Estimated by a model fitted to DFT

Compound  Method  Remark  W_sep [J m-2]
R-3c LaCuO3(01-12) on Fd-3m HfW2(100)  ML-predicted r2SCAN+rVV10  -  8.14
LiGa(111) (Fd3̄m) on a MgO(100) (Fm3̄m) substrate  ML-predicted r2SCAN+rVV10  this method failed a lab check: work of separation  0.7
PrScO₃(100) (Pnma) on a GaP(110) (F4̄3m) substrate  ML-predicted r2SCAN+rVV10  -  1.31
LaScO₃(100) (Pnma) on a La₂TiO₅(100) (Pnma) substrate  ML-predicted r2SCAN+rVV10  -  1.92